# ML estimates for real and hypothetical materials (not first-principles results)

At the ML-r2SCAN+D3 level, Ga44Sb15Se7Te34 glass (remark: a learned potential made the glass) shows an E_form of -0.3 eV/atom.
At the ML-r2SCAN meta-GGA level, Ta0.37Sr0.35Si0.28O1.835 glass (remark: a learned potential made the glass) shows an E_form of -3.1 eV/atom.